Learned estimates of DFT results for possibly hypothetical materials:

formula & symmetry & case & theory & remark & result \\
\hline
Fd-3m LiGa(100) on R-3m NaHF2(01-12) & - & - & ML-r2SCAN+rVV10 & this method failed a lab check & interface separation energy 0.40 J m⁻² \\
ZrTiC & Pmmn, orthorhombic & (010)-oriented surface & ML-RPBE & - & Ead of S using RPBE -3.58 eV \\